In0.375Ga0.625As0.8125Sb0.1875–In0.1875Al0.6875Ga0.125As heterointerface (substrate: Zn0.25Cd0.3125Mg0.4375S0.75Se0.25(001))
functional: ML-HSE06 + spin-orbit coupling
remark: this method failed a lab check
conduction band offset ΔE_c (positive if lower in In0.375Ga0.625As0.8125Sb0.1875): 0.6 eV

In0.25Ga0.75As0.75Sb0.25–Ga0.375In0.625As heterointerface (substrate: InP(001))
functional: ML-HSE06 + spin-orbit coupling
remark: this method failed a lab check
conduction band offset ΔE_c (positive if lower in In0.25Ga0.75As0.75Sb0.25): -0.2 eV

In0.6875Ga0.3125As0.5625P0.4375–Ga0.6875In0.3125As heterointerface (substrate: In0.375Al0.625As(001))
functional: ML-HSE06 + spin-orbit coupling
remark: this method failed a lab check
conduction band offset ΔE_c (positive if lower in In0.6875Ga0.3125As0.5625P0.4375): -0.1 eV

Sn0.0625Ge0.9375–Ge0.03125Si0.96875 heterointerface (substrate: Ge(110))
functional: ML-HSE06 + spin-orbit coupling
remark: this method failed a lab check
conduction band offset ΔE_c (positive if lower in Ge0.9375Sn0.0625): -0.4 eV

Ga0.625Al0.375Sb–In0.125Al0.3125Ga0.5625As0.1875Sb0.8125 heterointerface (substrate: GaAs(110))
functional: ML-HSE06 + spin-orbit coupling
remark: this method failed a lab check
conduction band offset ΔE_c (positive if lower in Al0.375Ga0.625Sb): 0.1 eV

Al0.1875Ga0.8125As0.5625Sb0.4375–In0.125Al0.875As0.125P0.875 heterointerface (substrate: In0.25Ga0.75As(001))
functional: ML-HSE06 + spin-orbit coupling
remark: this method failed a lab check
conduction band offset ΔE_c (positive if lower in Al0.1875Ga0.8125As0.5625Sb0.4375): -0.4 eV

Ga0.875In0.125As–AlP0.5As0.5 heterointerface (substrate: GaAs(110))
functional: ML-HSE06 + spin-orbit coupling
remark: this method failed a lab check
conduction band offset ΔE_c (positive if lower in In0.125Ga0.875As): 0.1 eV

Al0.25Ga0.75N/In0.125Ga0.875N on ZnO(0001)
functional: ML-HSE06 + spin-orbit coupling
remark: this method failed a lab check
conduction band offset ΔE_c (positive if lower in Al0.25Ga0.75N): -0.6 eV

Al0.25In0.75P–In0.1875Ga0.8125As0.25P0.75 heterointerface (substrate: In0.4375Ga0.5625As(001))
functional: ML-HSE06 + spin-orbit coupling
remark: this method failed a lab check
conduction band offset ΔE_c (positive if lower in In0.75Al0.25P): -0.2 eV

Mg0.6875Cd0.3125S–Si0.28125Ge0.59375Sn0.125 heterointerface (substrate: GaAs(110))
functional: ML-HSE06 + spin-orbit coupling
remark: this method failed a lab check
conduction band offset ΔE_c (positive if lower in Cd0.3125Mg0.6875S): -0.2 eV

Ga0.75In0.25Sb–Al0.8125In0.1875As heterointerface (substrate: In0.25Ga0.75Sb(001))
functional: ML-HSE06 + spin-orbit coupling
remark: this method failed a lab check
conduction band offset ΔE_c (positive if lower in In0.25Ga0.75Sb): 0.1 eV

Al0.625In0.375As–GaSb0.625As0.375 heterointerface (substrate: AlAs0.625Sb0.375(110))
functional: ML-HSE06 + spin-orbit coupling
remark: this method failed a lab check
conduction band offset ΔE_c (positive if lower in In0.375Al0.625As): 0.0 eV

In0.1875Ga0.8125As0.125Sb0.875–In0.1875Al0.75Ga0.0625As0.8125Sb0.1875 heterointerface (substrate: InP(001))
functional: ML-HSE06 + spin-orbit coupling
remark: this method failed a lab check
conduction band offset ΔE_c (positive if lower in In0.1875Ga0.8125As0.125Sb0.875): 0.2 eV

AlAs/Al0.75Ga0.25As0.6875Sb0.3125 on GaAs0.4375P0.5625(001)
functional: ML-HSE06 + spin-orbit coupling
remark: this method failed a lab check
conduction band offset ΔE_c (positive if lower in AlAs): 0.0 eV

In0.625Ga0.375P0.625Sb0.375/In0.875Ga0.125As0.5625P0.4375 on GaAs(001)
functional: ML-HSE06 + spin-orbit coupling
remark: this method failed a lab check
conduction band offset ΔE_c (positive if lower in In0.625Ga0.375P0.625Sb0.375): -0.4 eV

InP0.0625As0.9375–Al0.75Ga0.25P0.6875Sb0.3125 heterointerface (substrate: GaAs(001))
functional: ML-HSE06 + spin-orbit coupling
remark: this method failed a lab check
conduction band offset ΔE_c (positive if lower in InAs0.9375P0.0625): 0.7 eV